Machine-learning estimates, not calculations

With ML-predicted r2SCAN+rVV10, we obtain for an Ag5SbS4 (110) [Cmc2_1]/SiO2 (101) [I-42d] stack a work per unit area to separate the interface into two free surfaces of 1.6 J/m2.

With ML-predicted r2SCAN+rVV10, we obtain for an In (101) [I4/mmm]/SiTe2 (0001) [P-3m1] stack a work per unit area to separate the interface into two free surfaces of 0.66 J/m2.

Calculations on a MgCu2 (111) [Fd-3m]/TaSi2 (0001) [P6_422] stack with ML-predicted r2SCAN+rVV10 yield a work per unit area to separate the interface into two free surfaces of 4.21 J/m2.

Calculations on Cmce CoGe2(110) on Fm-3m Al(111) with ML-predicted r2SCAN+rVV10 yield a work per unit area to separate the interface into two free surfaces of 2.61 J/m2.

With ML-predicted r2SCAN+rVV10, we obtain for a ZrRh3 (100) [Pm-3m]/CaAg (010) [Cmcm] stack a work per unit area to separate the interface into two free surfaces of 2.69 J/m2.

With ML-predicted r2SCAN+rVV10, we obtain for C2/m CuAl(10-1) on R32 Ni3S2(10-11) a work per unit area to separate the interface into two free surfaces of 1.9 J/m2.

With ML-predicted r2SCAN+rVV10, we obtain for Cmcm Hf3AlN(010) on P-4m2 InGaSb2(100) [zincblende (110)] (remark: this method failed a lab check: work of separation) a work per unit area to separate the interface into two free surfaces of 2.64 J/m2.

With ML-predicted r2SCAN+rVV10, we obtain for Fm-3m NaCl(100) on R-3 La4Ti3O12(0001) a work per unit area to separate the interface into two free surfaces of 0.53 J/m2.

Calculations on a ScF3 (110) [Pm-3m]/PdSe2 (001) [Pbca] stack with ML-predicted r2SCAN+rVV10 yield a work per unit area to separate the interface into two free surfaces of 0.2 J/m2.

With ML-predicted r2SCAN+rVV10, we obtain for a FeB (110) [Pnma]/ThRh3 (100) [Pm-3m] stack a work per unit area to separate the interface into two free surfaces of 4.72 J/m2.

Calculations on I4/mmm NbPd3(001) on Fm-3m Ag(110) with ML-predicted r2SCAN+rVV10 yield a work per unit area to separate the interface into two free surfaces of 3.08 J/m2.

Calculations on a Cs2PtCl6 (110) [Fm-3m]/Cu2O (110) [Pn-3m] stack with ML-predicted r2SCAN+rVV10 yield a work per unit area to separate the interface into two free surfaces of 0.5 J/m2.

Calculations on a HgIn (10-14) [R-3m]/Zr2Se (010) [Pnnm] stack with ML-predicted r2SCAN+rVV10 yield a work per unit area to separate the interface into two free surfaces of 2.04 J/m2.

Calculations on a TaB2 (10-11) [P6/mmm]/Nb3B4 (001) [Immm] stack with ML-predicted r2SCAN+rVV10 yield a work per unit area to separate the interface into two free surfaces of 3.9 J/m2.

Calculations on a CoSi2 (110) [Fm-3m]/TmIn3 (110) [Pm-3m] stack with ML-predicted r2SCAN+rVV10 yield a work per unit area to separate the interface into two free surfaces of 2.34 J/m2.

With ML-predicted r2SCAN+rVV10, we obtain for a Nb (111) [Im-3m]/Li3Sb (111) [Fm-3m] stack (remark: this method failed a lab check: work of separation) a work per unit area to separate the interface into two free surfaces of 1.81 J/m2.

With ML-predicted r2SCAN+rVV10, we obtain for Pt (111)/CoSi (001) (FeSi structure) (remark: this method has passed no lab check, and failed one on pairs that react) a reversible work per unit area to separate the interface into two free surfaces of 3.82 J/m2.

With ML-predicted r2SCAN+rVV10, we obtain for a BiInO3 (100) [Pna2_1]/SiO2 (10-11) [P3_221] stack a work per unit area to separate the interface into two free surfaces of 1.86 J/m2.

Calculations on a Pd4S (001) [P-42_1c]/K (100) [Im-3m] stack with ML-predicted r2SCAN+rVV10 yield a work per unit area to separate the interface into two free surfaces of 1.77 J/m2.

Calculations on a ZrRh3 (100) [Pm-3m]/ZrTe3 (001) [P2_1/m] stack with ML-predicted r2SCAN+rVV10 yield a work per unit area to separate the interface into two free surfaces of 2.27 J/m2.

Calculations on a TiW (111) [Fd-3m] [bcc (111)]/Mo2GaC (0001) [P6_3/mmc] stack with ML-predicted r2SCAN+rVV10 yield a work per unit area to separate the interface into two free surfaces of 5.1 J/m2.

Calculations on a CoGa3 (100) [P4_2/mnm]/PtSn (10-11) [P6_3/mmc] stack with ML-predicted r2SCAN+rVV10 yield a work per unit area to separate the interface into two free surfaces of 2.67 J/m2.

Calculations on a FeCo (110) [Pm-3m]/CuAlO2 (01-12) [R-3m] stack with ML-predicted r2SCAN+rVV10 (remark: this method failed a lab check: work of separation) yield a work per unit area to separate the interface into two free surfaces of 1.52 J/m2.

With ML-predicted r2SCAN+rVV10, we obtain for I4/m Ti4O5(100) on C2/m Ni3Sn4(20-1) a work per unit area to separate the interface into two free surfaces of 2.26 J/m2.

With ML-predicted r2SCAN+rVV10, we obtain for Fm-3m Pt(110) on P21/c LaTaO4(001) (remark: this method failed a lab check: work of separation) a work per unit area to separate the interface into two free surfaces of 1.4 J/m2.

With ML-predicted r2SCAN+rVV10, we obtain for Pnma Co2Si(001) on R-3m RbYS2(11-20) (remark: this method failed a lab check: work of separation) a work per unit area to separate the interface into two free surfaces of 1.23 J/m2.

Calculations on I4/m Hf5Te4(100) on F-43m ZrCoBi(110) with ML-predicted r2SCAN+rVV10 (remark: this method failed a lab check: work of separation) yield a work per unit area to separate the interface into two free surfaces of 1.62 J/m2.

Calculations on a BaAg5 (11-21) [P6/mmm]/BaHI (001) [P4/nmm] stack with ML-predicted r2SCAN+rVV10 (remark: this method failed a lab check: work of separation) yield a work per unit area to separate the interface into two free surfaces of 0.34 J/m2.

Calculations on a WTe2 (001) [Pmn2_1]/Mo2C (101) [Pbcn] stack with ML-predicted r2SCAN+rVV10 yield a work per unit area to separate the interface into two free surfaces of 1.7 J/m2.

Calculations on a Hf5Si3 (10-10) [P6_3/mcm]/CaTiO3 (100) [Pnma] stack with ML-predicted r2SCAN+rVV10 (remark: this method failed a lab check: work of separation) yield a work per unit area to separate the interface into two free surfaces of 2.67 J/m2.

With ML-predicted r2SCAN+rVV10, we obtain for a Nb4AlC3 (0001) [P6_3/mmc]/MoO2 (010) [P2_1/c] stack a work per unit area to separate the interface into two free surfaces of 3.56 J/m2.

Calculations on P63/mcm Y5Si3(10-10) on C2/m Sr2Ru3O10(100) with ML-predicted r2SCAN+rVV10 yield a work per unit area to separate the interface into two free surfaces of 4.51 J/m2.